Estimated by a model fitted to DFT

Within ML-predicted r²SCAN+rVV10, Cmcm SnSe(010) on P21/c As2Se3(010) is found to have a work of separation W_sep of 0.4 J/m2.
Within ML-predicted r²SCAN+rVV10, Pd4S (001) with a Bi2Ir2O7 (100) overlayer is found to have a work of separation W_sep of 2.2 J/m2.
Within ML-predicted r²SCAN+rVV10, Rb2O (110) with a Ti5Si4 (101) overlayer (remark: this method failed a lab check: work of separation) is found to have a work of separation W_sep of 1.3 J/m2.
KAgO (101) with an AuZn (110) overlayer was studied in ML-predicted r²SCAN+rVV10 (remark: this method failed a lab check: work of separation), where its work of separation W_sep equals 0.9 J/m2.
NaNO3 (10-14) with a Cr3C (011) overlayer was studied in ML-predicted r²SCAN+rVV10 (remark: this method failed a lab check: work of separation), where its work of separation W_sep equals 1.9 J/m2.
ZnSnSb2 (110) with a CuAl (11-2) overlayer was studied in ML-predicted r²SCAN+rVV10 (remark: this method failed a lab check: work of separation), where its work of separation W_sep equals 1.5 J/m2.
Pm-3m LuMg(111) on P63/mmc Zr2N2S(0001) was studied in ML-predicted r²SCAN+rVV10 (remark: this method failed a lab check: work of separation), where its work of separation W_sep equals 1.9 J/m2.
Within ML-predicted r²SCAN+rVV10, PrMg (100) with a Fe2B (001) overlayer is found to have a work of separation W_sep of 3.2 J/m2.
Sr2B2O5 (100) with a CuGaSe2 (101) overlayer was studied in ML-predicted r²SCAN+rVV10, where its work of separation W_sep equals 1.1 J/m2.
Yb3Si5 (10-11) with a ScSb (100) overlayer was studied in ML-predicted r²SCAN+rVV10, where its work of separation W_sep equals 1 J/m2.
GaSb (110) with a Sb (01-15) overlayer was studied in ML-predicted r²SCAN+rVV10 (remark: this method failed a lab check: work of separation), where its work of separation W_sep equals 0.5 J/m2.
Within ML-predicted r²SCAN+rVV10, cubic ZnS (110) with a FePd (001) overlayer (remark: this method failed a lab check: work of separation) is found to have a work of separation W_sep of 1.9 J/m2.
Zr9S2 (001) with a ZrC (100) overlayer was studied in ML-predicted r²SCAN+rVV10, where its work of separation W_sep equals 2.8 J/m2.
monoclinic MoTe2 (001) with a NdMg2 (111) overlayer was studied in ML-predicted r²SCAN+rVV10, where its work of separation W_sep equals 1.5 J/m2.
Within ML-predicted r²SCAN+rVV10, Au (100) with a Po (100) overlayer is found to have a work of separation W_sep of 1.3 J/m2.
Within ML-predicted r²SCAN+rVV10, Ta2GaC (0001) with a Ti3O (10-11) overlayer is found to have a work of separation W_sep of 4.3 J/m2.
the B-terminated CuAl2-structured W2B (001)/Pt (001) interface was studied in ML-predicted r²SCAN+rVV10 (remark: this method has passed no lab check, and failed one on pairs that react), where its work of separation W_sep equals 4.9 J/m2.
Within ML-predicted r²SCAN+rVV10, CuRhO2 (10-14) with a Ba2ZnBi2 (110) overlayer is found to have a work of separation W_sep of 1.9 J/m2.
CuCl (111)A with a TiAl (101) overlayer was studied in ML-predicted r²SCAN+rVV10 (remark: this method failed a lab check: work of separation), where its work of separation W_sep equals 1.1 J/m2.
Within ML-predicted r²SCAN+rVV10, Nb3Te (100) with a ZrSi2 (001) overlayer is found to have a work of separation W_sep of 3.4 J/m2.
Cmcm La3TaO7(100) on I-42d CaGeN2(001) was studied in ML-predicted r²SCAN+rVV10, where its work of separation W_sep equals 1.2 J/m2.
Within ML-predicted r²SCAN+rVV10, rhombohedral GeTe (11-20) with a ZnF2 (101) overlayer is found to have a work of separation W_sep of 0.4 J/m2.
the W5Si3-structured Mo5Si3 (101)/Al3Sc (111) interface was studied in ML-predicted r²SCAN+rVV10 (remark: this method has passed no lab check, and failed one on pairs that react), where its work of separation W_sep equals 3.4 J/m2.
LaYO3 (001) with a CsAu (110) overlayer was studied in ML-predicted r²SCAN+rVV10, where its work of separation W_sep equals 0.9 J/m2.